Source of all values: a machine-learned model estimating the named method's output, not calculations or measurements. Some random noise has been added.

ML-r2SCAN interface segregation energy (lowest-energy interface site minus semiconductor bulk site) for the S_Si substitutional defect at the ErSb (rock salt)/SiGe(110) interface (remark: an idealized interface): -3.1 eV.
Density functional theory with ML-r2SCAN puts the relaxed work of separation for a film of V(110) on X1 oxyorthosilicate-type La2SiO5(-101) with an amount of N equivalent to 0.50 ML at the interface (remark: not checked against measurements) at 1.3 J/m2.
The value we adopt for the ML-r2SCAN interfacial segregation energy (energy at the preferred interface site, taking the semiconductor interior as zero) of one Mo atom in an interstitial position at an interface site in the YC2/Si(110) stack (remark: an idealized interface) is -1.8 eV.
Density functional theory with ML-r2SCAN puts the dopant segregation energy (best interface site relative to the semiconductor interior, negative if the interface is preferred) for an interface between SrSi (relaxed from COD 1538529) and Si(110) containing the Se_Si substitutional defect (remark: an idealized interface) at -2.89 eV.
This section concerns N-ended tungsten carbide-type TaN(10-12) covered first with B at 1/3 monolayer coverage and then with W(110) (remark: this method has passed no lab check, and failed one on pairs that react), whose relaxed work of separation in ML-r2SCAN+rVV10 is 3.94 J/m².
